Estimated by a model fitted to DFT

crystal; space group; case; method; result
monoclinic HfO2; -; nearest-neighbor Cd_Hf–Na_i pair; ML-predicted hybrid DFT (HSE06); binding energy (positive if they attract) (Cd_Hf(-2) + Na_i(+1) → Cd_Hf–Na_i(-1)) 1.03 eV
sinoite (N2OSi2); -; nearest-neighbor Se_O–K_i pair; surrogate hybrid DFT (HSE06); binding energy (positive if they attract) (between neutral defects) 0.83 eV
quartz (O2Si); P3_221; nearest-neighbor Zn_Si–H_i pair; ML-predicted hybrid DFT (HSE06); binding energy (positive if they attract) (Fermi level at the valence band's top) 0.71 eV
HfO4Si; I4_1/amd; nearest-neighbor Mo_Si–Y_Hf pair; ML-hybrid DFT (HSE06); binding energy (positive if they attract) (Mo_Si(+1) + Y_Hf(-1) → Mo_Si–Y_Hf(0)) 0.44 eV
3C-CSi; -; nearest-neighbor Cr_i–Ni_i pair; ML-hybrid DFT (HSE06); binding energy (positive if they attract) (between neutral defects) 0.76 eV
cubic AsGa; -; nearest-neighbor B_Ga–Nb_Ga pair; ML-hybrid DFT (HSE06); binding energy (positive if they attract) (between neutral defects) 0.07 eV
bixbyite In2O3; Ia-3; interstitial Cr next to interstitial O; ML-predicted hybrid DFT (HSE06); binding energy (positive if they attract) (Cr_i(0) + O_i(0) → Cr_i–O_i(0)) 2.01 eV
cubic BAs; F-43m; Ge on B's site next to interstitial K; ML-estimated hybrid DFT (HSE06); binding energy (positive if they attract) (Ge_B(+1) + K_i(+1) → Ge_B–K_i(+2)) -0.4 eV
wurtzite AlN; P6_3mc; nearest-neighbor Se_N–Ni_i pair; ML-predicted hybrid DFT (HSE06); binding energy (positive if they attract) (Se_N(0) + Ni_i(-1) → Se_N–Ni_i(-1)) 1 eV
B4 OZn; -; nearest-neighbor Se_O–N_i pair; surrogate hybrid DFT (HSE06); binding energy (positive if they attract) (Se_O(+1) + N_i(+2) → Se_O–N_i(+3)) 0.43 eV
2H-MoS2; P63/mmc; Hf on Mo's site next to Mn on Mo's site; ML-hybrid DFT (HSE06); binding energy (positive if they attract) (between neutral defects) 0.81 eV
α-Al2O3; R-3c; nearest-neighbor V_O–Cu_i pair; surrogate hybrid DFT (HSE06); binding energy (positive if they attract) (v_O(+2) + Cu_i(+1) → v_O–Cu_i(+3)) 0.21 eV
cubic InP; F-43m; nearest-neighbor Be_In–F_P pair; ML-hybrid DFT (HSE06); binding energy (positive if they attract) (between neutral defects) 1.8 eV
β-Si3N4; P63/m; Li on Si's site next to interstitial H; ML-estimated hybrid DFT (HSE06); binding energy (positive if they attract) (Fermi level at the valence band's top) 1.07 eV
alpha-quartz GeO2; P3_121; nearest-neighbor P_O–Ti_Ge pair; ML-predicted hybrid DFT (HSE06); binding energy (positive if they attract) (P_O(+3) + Ti_Ge(+1) → P_O–Ti_Ge(+4)) 1.44 eV
2H-S2W; P6_3/mmc; nearest-neighbor Hf_W–H_i pair; ML-predicted hybrid DFT (HSE06); binding energy (positive if they attract) (Hf_W(-1) + H_i(+1) → Hf_W–H_i(0)) 1.02 eV